Calculated results with some random noise added

zinc-blende CdTe (space group F-43m), Ag at a site normally held by Cd and one P atom in place of a host Te atom on neighbouring sites by approximate HSE06 (remark: the host may rearrange around Ag_Cd–P_Te(0)) → thermodynamic charge transition level (0/-1) from the valence band 0.55 eV
4H-SiC, nearest-neighbor pair of S replacing a C atom and As replacing a Si atom by approximate HSE06 → ε(+2/+1) − E_V 1.71 eV
hexagonal GaN, Sc at a Ga site next to an extra, interstitial F atom by approximate HSE06 (remark: Sc_Ga–F_i can rearrange into a lower defect; F_i can rearrange into a lower defect) → binding energy, neutral complex from neutral partners 0.37 eV
monoclinic HfO2 (space group P21/c), Ca on Hf's site next to interstitial Cu by approximate HSE06 (remark: the host may rearrange around Ca_Hf(0)) → energy lowering upon pairing, Ca_Hf(0) + Cu_i(+2) → Ca_Hf–Cu_i(+2) 0.29 eV
wurtzite AlN, Ge on Al's site next to a vacancy of N by approximate HSE06 → transition level for +3/+2 relative to the VBM 0.05 eV
bixbyite In2O3, Al atom occupying an In site paired with a W atom occupying an In site by approximate HSE06 → neutral-state association energy 0.02 eV
BN (space group F-43m), Mg on B's site by approximate HSE06 → transition level above valence band (+1/0) -0.37 eV
alpha-Al2O3, La on the Al sublattice as a nearest neighbour of Zn at a site normally held by Al by approximate HSE06 → binding energy (positive if they attract) (La_Al(0) + Zn_Al(0) → La_Al–Zn_Al(0)) 0.6 eV
α-quartz SiO2, carbon in place of one silicon atom next to a Mg_Si substitution by approximate HSE06 (remark: C_Si–Mg_Si(+2) can rearrange into a lower defect; the host may rearrange around C_Si–Mg_Si(+2); C_Si–Mg_Si can rearrange into a lower defect; the host may rearrange around Mg_Si(+1); a lower state of Mg_Si(+1) may be missing) → pair binding energy for a Fermi level at the valence band's top 1.16 eV
cubic GaAs, Mg substituting for Ga and a single Ga atom replacing As side by side by approximate HSE06 → +3/0 level relative to the VBM -0.17 eV
monoclinic ZrO2 (space group P21/c), hafnium on the zirconium site next to a V_Zr vacancy by approximate HSE06 (remark: the host may rearrange around Hf_Zr–v_Zr(0); the host may rearrange around Hf_Zr–v_Zr(-1); Hf_Zr–v_Zr can rearrange into a lower defect) → transition level for 0/-1 relative to the VBM 2.2 eV
beta-Ga2O3, one Li atom in place of a host Ga atom next to the Ti_Ga substitutional defect by approximate HSE06 → neutral binding energy 3.28 eV
α-Ge, In on Ge's site next to Sb on Ge's site by approximate HSE06 → neutral complex dissociation energy 1.08 eV
AlAs, interstitial Si atom in the +2 charge state, zinc-blende by approximate r2SCAN (remark: At the highest saddle the closed shell isn't the lowest electronic state) → migration barrier (in all three dimensions) 1.91 eV
HfZrO4 (space group Pc), Sc occupying one Hf site immediately neighbouring the N-on-O substitution, an ordered alloy by approximate HSE06 → binding energy of the +1 complex 0.62 eV
anatase TiO2, Be interstitial in charge state +2 by approximate r2SCAN → energy barrier for diffusion (excluding formation) (in all three dimensions) 1.6 eV
C, diffusing Fe interstitials in the 0 charge state, diamond-cubic, unpaired electrons: 2 by approximate HSE06 → migration barrier (in all three dimensions) 0.47 eV
diamond cubic Si (space group Fd-3m), Bi in place of one Si atom paired with a Si atom at an interstitial site by approximate HSE06 → binding energy (positive if they attract) (Bi_Si(0) + Si_i(-1) → Bi_Si–Si_i(-1)) 0.74 eV
hafnon, HfSiO4, substitutional P on the Si site and a vacancy on the Si sublattice on neighbouring sites by approximate HSE06 (remark: P_Si–v_Si(+1) can rearrange into a lower defect; P_Si–v_Si can rearrange into a lower defect; v_Si(0) can rearrange into a lower defect; v_Si can rearrange into a lower defect) → binding energy (positive if they attract) (P_Si(+1) + v_Si(0) → P_Si–v_Si(+1)) 0.88 eV
rock-salt MgO, B at a site normally held by Mg and the Ga_Mg substitutional defect side by side by approximate HSE06 (remark: B_Mg–Ga_Mg(-2) has rearranged away from the named sites) → pair binding energy at total charge -2 1.43 eV
sinoite (Si2N2O), F_O-V_N complex by approximate HSE06 (remark: F_O–v_N can rearrange into a lower defect; at or just beyond a band edge in HSE06) → -2/-3 level, VBM-referenced 7.05 eV